Surrogate-model predictions

Task: estimate the ML-estimated HSE06 result for the first-neighbour pair formed by the N_O substitutional defect and a single As atom replacing Hf in monoclinic HfO2 (P21/c).
Answer: energy lowering upon pairing, As_Hf(-3) + N_O(-1) → As_Hf–N_O(-4) -0.63 eV